{"formula": "rhombohedral Sc16Nb3Si3Ge3Sb3S2", "sg": "#166", "xc": "ML-r2SCAN", "ρ_0λ product [×10⁻¹⁶ Ω m²]": 36.6}
{"formula": "La2O2S(0001)/YScO3(110)", "xc": "ML-r²SCAN+rVV10", "interfacial dipole shift [eV]": 0.23}